Estimates, from a fitted model

# ML-estimated thermal conductivity [W m⁻¹ K⁻¹]; ML-estimated Debye characteristic temperature [K]; ML-estimated formation enthalpy [eV/atom]
Lu₂Dy₂Er₂Si₆O₂₁: 3.8, 478, -3.55
CdNi₂S₃: 2.8, 279, -0.51
SiAg₂GeO₄: 1.5, 314, -1.67
Si₃NiGe₄: 28, 385, -0.07
Rb₉NaMn₆TlCl₂₅: 0.75, 205, -1.90
Na₃CdCl₅: 1.2, 228, -1.87
Mg₂Ge₀.₇Si₀.₃: 3.9, 498, -0.33
Sr₄GaSbO₈: 1.7, 433, -2.75